# Surrogate-model predictions for real and hypothetical materials (not first-principles results)

With ML-DFT-r2SCAN, we obtain for the (031) surface of MgPd in Pnma an electron work function of 4.0 eV.
Calculations on PtBr2F2 in Pmna (at 300 K) with ML-r2SCAN+U yield a lattice thermal conductivity κ_pure of isotopically pure material of 3 W/(m K).
With ML-DFT-r2SCAN, we obtain for GaFe15 in P3m1 (remark: without LO-TO splitting) a highest phonon wavenumber at q = 0 (without LO–TO splitting) of 306 cm⁻¹.
With ML-r2SCAN+rVV10, we obtain for amorphous Te51Zr30Si19 oxide (remark: a learned potential made the glass) a density of 4.8 g/cc.
With ML-RPBE, we obtain for the (30-31) surface of YbIr2Al3 in P6/mmm a CH3 adsorption energy using the revised PBE functional of Hammer, Hansen and Nørskov of 0.5 eV.
With ML-DFT-r2SCAN, we obtain for the (114) facet of Sc2CaSi2 in I4/mmm a γ_surf of 1.2 J m-2.
Calculations on the (011) surface of Pt4Cu5Ge in P-1 with ML-DFT-r2SCAN yield an electron work function of 4.9 eV.
With ML-HSEsol, we obtain for BeZnO2 in C2/m a predicted Eg of 4.3 eV.
Calculations on rock-salt YbAs with ML-revTPSS yield a predicted Eg of 0.0 eV.
With ML-r2SCAN+rVV10 with HSE06 band edges, we obtain for monolayer WSSe (S side down) on Ag(100) (remark: this method failed a lab check) an electron Schottky barrier of 0.4 eV.
With ML-DFT-r2SCAN, we obtain for a largely disordered Pb3Ti/Al2O3 stack (remark: a learned potential made the glass) a work of separation with slabs frozen at the interface geometry of 0.7 J m-2.
With ML-r2SCAN with HSE06's shift, we obtain for non-crystalline Zn0.07Ge0.2Se0.5S0.23 (remark: a learned potential made the glass; this method failed a lab check) a predicted optical gap E_opt from Tauc extrapolation of 1.9 eV.
With ML-DFT-r2SCAN, we obtain for the (021) facet of Al8Sc7Zn8YO32 in C2/m a valence band maximum below the vacuum level of 6.2 eV.
With ML-DFT-HSE06, we obtain for a Mg atom occupying a Be lattice site in ordered BeGeAs0.5P1.5 in C2 (remark: further charges may be stable) an acceptor ionization energy (0/−) of 1.9 eV.
With ML-r2SCAN with HSE06 band edges, we obtain for interstitial S in CrAgS2 in Pna2_1 (remark: further charges may be stable) a charge-state transition level (+/0) referenced to the VBM of 0.5 eV.
With ML-r2SCAN+rVV10, we obtain for Pnma MoO3(100) on Fm-3m PbTe(100) (remark: this method failed a lab check) a work of separation (WoS) of 0.4 J m-2.